Rough figures, taken from calculations and perturbed at random.

For a system consisting of a carbon–calcium defect pair (C_O–Ca_Zr) in baddeleyite (ZrO2), the approximate HSE metastable triple acceptor level (2−/3−) below Ec is about 1.13 eV.
At the approximate HSE level, the pair binding energy (> 0 is attractive) for neutral pair from neutral constituents for an arsenic–hydrogen defect pair (As_N–H_i) in wurtzite GaN (P63mc, No. 186) is about 0.4 eV.
For a phosphorus–tin defect pair (P_Si–Sn_Ge) in zinc blende Si0.5Ge0.5 (F-43m, No. 216, ordered alloy) (remark: P_Si–Sn_Ge(+1) can rearrange into a lower defect; P_Si(+1) can rearrange into a lower defect; Sn_Ge(0) can rearrange into a lower defect), the pair binding energy (> 0 is attractive) for neutral pair from neutral constituents at the approximate HSE level of theory is about -0.3 eV.
The ΔEv (GeO2 relative to Cs2GeF6) that approximate r2SCAN+rVV10 with HSE06 band edges assigns to cubic cesium hexafluorogermanate (110) with a tetragonal germanium dioxide (110) overlayer is 3.72 eV.
For a cadmium–magnesium defect pair (Cd_Ga–Mg_Ga) in wurtzite GaN (P63mc, No. 186), we find the approximate HSE pair binding energy (> 0 is attractive) for Cd_Ga^{0} + Mg_Ga^{0} ⇌ (Cd_Ga-Mg_Ga)^{0} to be about 0.55 eV.
The approximate r²SCAN functional places the bulk-to-interface segregation energy ΔE_seg (GaSb bulk reference) for Mg in place of Ga at the interface of InAs on GaSb(001) (1.33×10¹⁴ per cm²) at about 0.0 eV.
Approximate HSE pair binding energy (> 0 is attractive) for Fermi level at the host's own trapped hole's level for a zirconium–oxygen defect pair (Zr_Ga–O_i) in monoclinic Ga2O3: about -0.2 eV.
When an arsenic–oxygen defect pair (As_Si–O_C) in 4H-SiC is treated with approximate HSE, the pair binding energy (> 0 is attractive) for Fermi energy at mid-gap is about 0.92 eV.
The approximate HSE data give the transition level (4+/2+) below Ec for a carbon–strontium defect pair (C_O–Sr_Hf) in m-HfO2 (remark: C_O–Sr_Hf(+4) may not be converged) as 3.55 eV.
The predicted bulk-to-interface segregation energy ΔE_seg (Al0.25Ga0.75As bulk reference) for nitrogen occupying the arsenic site at the boundary between the Al0.25Ga0.75As layer and the underlying GaAs(001) (0.78·10¹⁴ at./cm²), using approximate r²SCAN, is about 0.0 eV.
The approximate r2SCAN+rVV10 with HSE06 band edges data give the ΔEc (WSeS relative to HfSe2) for a tungsten sulfoselenide/hafnium diselenide heterobilayer as about 0.8 eV.
Property: E_mig for 3D diffusion; system: magnesium interstitial migration in CaF2 (Fm-3m, No. 225, fluorite-type, 2+ charge state); approximate r²SCAN value: about 1.42 eV.
Property: ΔEv (PbBi2Te4 relative to GaSe); system: GaSe on PbBi2Te4 (remark: this method failed a lab check: barrier for holes); approximate r2SCAN+rVV10 with HSE06 band edges value: about 0.82 eV.
Question: For a substitutional Sn impurity (Ga or In site) at the In0.25Ga0.75N/GaN(0001) interface (2.85·10¹⁴ at./cm²), what is the energy on the Ga site in the third GaN atomic layer relative to the main interface site in approximate r²SCAN? Answer: about 0.2 eV.
The approximate r²SCAN transition level (6+/4+) above Ev for a lithium–sulfur defect pair (Li_Ga–S_O) in beta-Ga2O3 (remark: Li_Ga–S_O(+6) may not be converged; Li_Ga–S_O(+4) has rearranged away from the named sites) is about -0.33 eV.
The approximate HSE06 + spin-orbit coupling functional places the ΔEc (In0.625Ga0.375As0.625Sb0.375 relative to InAs) for the indium arsenide/In0.625Ga0.375As0.625Sb0.375 heterojunction, pseudomorphic on InAs(001) at 0.32 eV.
